Estimated by a model fitted to DFT

ML-HSE06 predicts that a nearest-neighbor pair of the Hf vacancy and substitutional Y on the Hf sublattice in polar orthorhombic HfO2 [Pca21] has a binding energy (positive if they attract) (between neutral defects) of 0.88 eV.
ML-estimated HSE06 gives substitutional Zr on the Si sublattice beside Ba in place of one Si atom in α-quartz SiO2 [P3221] a binding energy (attraction positive) for Ba_Si(0) + Zr_Si(0) → Ba_Si–Zr_Si(0) of 1.15 eV.
ML-estimated HSE06 gives C on Al's site next to interstitial K in zinc-blende AlAs [F-43m] a reaction energy gain for C_Al(+1) + K_i(+1) → C_Al–K_i(+2) of -0.2 eV.
ML-HSE06 gives As on N's site next to Y on Al's site in wurtzite AlN a binding energy (positive if they attract) (As_N(+3) + Y_Al(+1) → As_N–Y_Al(+4)) of 0.96 eV.
estimated HSE06 gives In on Zr's site next to Sr on Zr's site in monoclinic ZrO2 an energy released by the reaction In_Zr(-1) + Sr_Zr(-2) → In_Zr–Sr_Zr(-3) of -0.23 eV.
surrogate HSE06 gives a complex of Lu on the Hf site and a missing O atom in Hf0.5Zr0.5O2 in hafnia's polar orthorhombic form, with Hf and Zr in alternate (001) planes a binding energy evaluated at the host's own trapped hole's level of 0.29 eV.
estimated HSE06 predicts that a sodium interstitial beside phosphorus in place of one carbon atom in C [Fd-3m] has a binding energy for all-neutral constituents of 1.39 eV.
surrogate HSE06 gives the C_P-Mg_Ga complex in 3C-GaP a binding energy (positive if they attract) (C_P(-1) + Mg_Ga(-1) → C_P–Mg_Ga(-2)) of -0.36 eV.
ML-estimated HSE06 gives La on Mg's site next to Sc on Mg's site in rock-salt MgO a pair binding energy (La_Mg(+1) + Sc_Mg(+1) → La_Mg–Sc_Mg(+2)) of -0.42 eV.
ML-HSE06 predicts that the Be_i-Cu_i pair in wurtzite GaN [P63mc] has a pair binding energy at total charge +3 of -0.58 eV.
ML-predicted HSE06 gives one Cu atom in an interstitial position paired with C at a site normally held by O at nearest-neighbour distance in rhombohedral LaAlO3 [R-3c] a binding energy for E_F pinned at mid-gap of 1.09 eV.
ML-predicted HSE06 gives a complex of substitutional Mn on the Ga sublattice and substitutional Si on the Ga sublattice in InGaZnO4 [P2/m] (an ordered alloy) an energy released by the reaction Mn_Ga(0) + Si_Ga(+1) → Mn_Ga–Si_Ga(+1) of 0.15 eV.
ML-HSE06 predicts that substitutional Cd on the Al sublattice paired with Lu on the Al site in α-Al2O3 has a neutral complex dissociation energy of 0.26 eV.
surrogate HSE06 gives a complex of Mo substituting for Zn and a C atom at an interstitial site in wurtzite ZnO a binding energy evaluated at the conduction band's bottom of 0.76 eV.
ML-HSE06 predicts that a Li_i interstitial beside Ga in place of one In atom in cubic In2O3 has a binding energy in the neutral charge state of 0.21 eV.
surrogate HSE06 gives interstitial Cu beside Y at a W site in bulk 2H-WS2 a binding energy for all-neutral constituents of 1.92 eV.
surrogate HSE06 gives an extra C atom between lattice sites paired with the Mg-on-Si substitution at nearest-neighbour distance in beta-Si3N4 a pair binding energy at total charge 0 of 2.75 eV.
ML-predicted HSE06 predicts that substitutional In on the Ca site next to the Zr-on-Ca substitution in CaF2 [Fm-3m] has a binding energy (positive if they attract) (In_Ca(-1) + Zr_Ca(0) → In_Ca–Zr_Ca(-1)) of 0.55 eV.
estimated HSE06 gives one Y atom in place of a host La atom paired with an extra N atom between lattice sites at nearest-neighbour distance in hexagonal La2O3 a binding energy (positive if they attract) (between neutral defects) of 0.18 eV.
ML-HSE06 predicts that substitutional Ta on the B site and one Sc atom in place of a host B atom on neighbouring sites in zinc-blende BAs has a binding energy (attraction positive) for Sc_B(0) + Ta_B(0) → Sc_B–Ta_B(0) of 0.19 eV.
ML-predicted HSE06 gives the As-on-O substitution directly beside Y at a site normally held by Ge in hexagonal GeO2 a binding energy of the complex formed via As_O(+1) + Y_Ge(+1) → As_O–Y_Ge(+2) of 4.13 eV.
ML-HSE06 predicts that strontium substituting for silicon paired with a hydrogen atom at an interstitial site in 4H-SiC [P63mc] has a binding energy of the pair in charge state -1 of 2.59 eV.
estimated HSE06 predicts that the Ag_Be-V_O pair in wurtzite BeO has a binding energy (Fermi level at the valence band's top) of 1.11 eV.
estimated HSE06 gives Pd occupying one Si site and a single Na interstitial on neighbouring sites in silicon a complex binding energy, Pd_Si(-1) + Na_i(+1) + e⁻ → Pd_Si–Na_i(-1) of 0.78 eV.